Output of a DFT surrogate for known or invented materials.

Calculations on ML HfS2 on an Ir(110) electrode with ML-r2SCAN+rVV10 with HSE06 band edges (remark: this method failed a lab check) yield an n-SBH of 0.60 eV.
With ML-r2SCAN+rVV10 with HSE06 band edges, we obtain for ML PtSe2 on a Sn(101) electrode (remark: this method failed a lab check) an n-SBH of 0.73 eV.
With ML-r2SCAN+rVV10 with HSE06 band edges, we obtain for ML InSe on an Os(0001) electrode (remark: this method failed a lab check) an n-SBH of 0.74 eV.
With ML-r2SCAN+rVV10 with HSE06 band edges, we obtain for ML phosphorene on a Pt3Sn(111) electrode (remark: this method failed a lab check) an n-SBH of 0.44 eV.
With ML-r2SCAN+rVV10 with HSE06 band edges, we obtain for ML PtTe2 on a Ni(100) electrode (remark: this method failed a lab check) an n-SBH of 0.99 eV.
Calculations on ML Bi2Te3 on a NiAl(110) electrode with ML-r2SCAN+rVV10 with HSE06 band edges (remark: this method failed a lab check) yield an n-SBH of -0.73 eV.
Calculations on ML GaSe on a ZrN(100) electrode with ML-r2SCAN+rVV10 with HSE06 band edges (remark: this method failed a lab check) yield an n-SBH of 0.47 eV.
With ML-r2SCAN+rVV10 with HSE06 band edges, we obtain for monolayer MoTe2 on In(001) (remark: this method failed a lab check) an n-SBH of 0.46 eV.
With ML-r2SCAN+rVV10 with HSE06 band edges, we obtain for ML phosphorene on a TiS2 electrode (remark: this method failed a lab check) an n-SBH of 1.31 eV.
With ML-r2SCAN+rVV10 with HSE06 band edges, we obtain for ML ZrS2 on an Ir(111) electrode (remark: this method failed a lab check) an n-SBH of 0.67 eV.
Calculations on monolayer PdSe2 on Ru(10-10) with ML-r2SCAN+rVV10 with HSE06 band edges (remark: this method failed a lab check) yield an n-SBH of 1.16 eV.
Calculations on monolayer ZrS3 on HfN(100) with ML-r2SCAN+rVV10 with HSE06 band edges (remark: this method failed a lab check) yield an n-SBH of 0.14 eV.
With ML-r2SCAN+rVV10 with HSE06 band edges, we obtain for ML ZrS3 on a Ti3C2Cl2 electrode (remark: this method failed a lab check) an n-SBH of 0.18 eV.
With ML-r2SCAN+rVV10 with HSE06 band edges, we obtain for ML MoS2 on a W(110) electrode (remark: this method failed a lab check) an n-SBH of 0.79 eV.
Calculations on ML PtS2 on a Hf(0001) electrode with ML-r2SCAN+rVV10 with HSE06 band edges (remark: this method failed a lab check) yield an n-SBH of 1.85 eV.
Calculations on ML WSe2 on a RhTe2 electrode with ML-r2SCAN+rVV10 with HSE06 band edges (remark: this method failed a lab check) yield an n-SBH of 1.26 eV.